* orthorhombic Cs2PtTe2 (space group Immm): ML-r²SCAN+rVV10 DOS effective mass md* of the conduction band 2.23 m_0
* monoclinic Rb2CuUTe4 (space group P2/m): ML-r²SCAN+rVV10 DOS effective mass md* of the conduction band 5.4 m_0
* KLu(SeO4)2 (space group R-3): ML-r2SCAN meta-GGA DOS effective mass md* of the conduction band 0.57 m_0
* orthorhombic Hg2CdS3 (space group Pnma): ML-r²SCAN+rVV10 DOS effective mass md* of the conduction band 0.088 m_0
* orthorhombic Ba2Cu3O5 (space group Cmmm): ML-r2SCAN meta-GGA DOS effective mass md* of the conduction band 5.2 m_0
* triclinic C16H17NO3S2 (space group P-1): ML-r²SCAN+rVV10 DOS effective mass md* of the conduction band 6.4 m_0
* orthorhombic Ti3O3As2 (space group Cmc21): ML-r2SCAN meta-GGA DOS effective mass md* of the conduction band 2.41 m_0
* triclinic Ca5O2(PO4)2 (space group P-1): ML-r2SCAN meta-GGA DOS effective mass md* of the conduction band 0.54 m_0
* rhombohedral FeZn3LaO6 (space group R3m): ML-r2SCAN meta-GGA DOS effective mass md* of the conduction band 8.4 m_0
* monoclinic C14H18Cl2N2O2 (space group P21/c): ML-r²SCAN+rVV10 DOS effective mass md* of the conduction band 6.8 m_0
* monoclinic Mg2TlCd4AsI16 (space group C2/m): ML-r²SCAN+rVV10 DOS effective mass md* of the conduction band 1.93 m_0
* cubic U2Zn2S2O15 (space group P213): ML-r²SCAN+rVV10 DOS effective mass md* of the conduction band 30 m_0
* orthorhombic Nd2MgO4 (space group Cmce): ML-r²SCAN+U DOS effective mass md* of the conduction band 0.74 m_0
* monoclinic Na2SrF8 (space group C2/m): ML-r2SCAN meta-GGA DOS effective mass md* of the conduction band 12.6 m_0
* triclinic Mo22H36F8I2Cs2Ga2 (space group P-1): ML-r²SCAN+rVV10 DOS effective mass md* of the conduction band 6.2 m_0
* monoclinic Rb2TlCrF6 (space group Cc): ML-r²SCAN+U DOS effective mass md* of the conduction band 5.3 m_0
* weberite Na2NiGaF7: ML-r²SCAN+U+rVV10 DOS effective mass md* of the conduction band 0.67 m_0
* RbNp(PO4)2 (space group P-3): ML-r2SCAN meta-GGA DOS effective mass md* of the conduction band 12.0 m_0
* trigonal MgGeSO6 (space group P-31c): ML-r2SCAN meta-GGA DOS effective mass md* of the conduction band 0.52 m_0
* tetragonal AgLiSe2 (space group I-42d): ML-HSE06 with spin–orbit coupling DOS effective mass md* of the conduction band 0.76 m_0
* monoclinic AgPt2Se4 (space group P2/m): ML-r2SCAN meta-GGA DOS effective mass md* of the conduction band 0.44 m_0
* CsKSnSe3 (space group Pmc21): ML-r²SCAN+rVV10 DOS effective mass md* of the conduction band 0.44 m_0
* triclinic C16H12ClIO2S (space group P-1): ML-r²SCAN+rVV10 DOS effective mass md* of the conduction band 6.8 m_0
* monoclinic K4NaTlNi2Cl12 (space group P21): ML-r²SCAN+U+rVV10 DOS effective mass md* of the conduction band 1.24 m_0
* monoclinic Sr2MoO5 (space group C2/c): ML-r2SCAN meta-GGA DOS effective mass md* of the conduction band 4.7 m_0
* monoclinic LaMgCuTe3 (space group P21/m): ML-r²SCAN+rVV10 DOS effective mass md* of the conduction band 0.54 m_0
* tetragonal LiSb4F13 (space group I4/m): ML-r²SCAN+rVV10 DOS effective mass md* of the conduction band 2.9 m_0
* orthorhombic Na2LiCl3 (space group Immm): ML-r²SCAN+rVV10 DOS effective mass md* of the conduction band 0.42 m_0
* monoclinic HgSeCl (space group C2/m): ML-r²SCAN+rVV10 DOS effective mass md* of the conduction band 0.75 m_0
* Li2VS2 (space group P63mc): ML-r²SCAN+rVV10 DOS effective mass md* of the conduction band 6.0 m_0
* monoclinic ClF (space group P21/c): ML-r²SCAN+rVV10 DOS effective mass md* of the conduction band 4.7 m_0
* monoclinic La2Ge2Te7 (space group C2/m): ML-r2SCAN meta-GGA DOS effective mass md* of the conduction band 0.73 m_0